| Compound | Symmetry | Theory | Plasma frequency [eV] |
|---|---|---|---|
| ZrFeTe₅ | #123 | ML-r²SCAN | 3.08 |
| Sr2RhPd3Sn4 | P-4m2 | ML-r²SCAN | 4.46 |
| Ca3Y2Sb4 | I4/mmm | ML-r²SCAN | 1.09 |
| Sc₂AlNiB | #143 | ML-r²SCAN | 2.38 |